Estimates, from a fitted model

Columns: ML-estimated effective electron mass [m_e]; ML-estimated fundamental band gap [eV]; ML-estimated thermal conductivity k [W m⁻¹ K⁻¹]; ML-estimated highest phonon frequency [cm-1]
Cr6SiHg3SeS13 is 0.26 1.36 1.33 486
Cd5TlCl11 is 0.63 4.85 0.72 257
MgSnAs2 is 0.08 1.11 5.6 300
AlGaCoO4 (R-3m) is 0.8 3.58 5.8 744
selenium(II) chloride is 1.8 2.72 1.40 375
ISb is 0.22 0.94 0.92 152
Cd1.45Ga1.1Sn0.405Zr0.045O4 is 0.25 3.28 2.94 724
Yb3Cd2InSe8 is 0.61 1.62 1.34 223
Mg1.45In0.77Y0.33Sn0.45O4 is 0.34 4.22 4.12 694
Tl3SbS2.4Se0.6 (R3m) is 0.34 1.53 0.331 315
F3NdS3Sb2 is 0.59 2.06 1.14 419
Zn11P3 is 0.22 1.24 4.98 321
KGdTe2O8 is 0.55 3.20 2.78 796
CrCl is 3.0 1.92 2.78 284
CdGe0.1Sn0.9As2 is 0.022 0.28 4.62 248
Cs2GeS3 is 1.3 3.29 0.79 444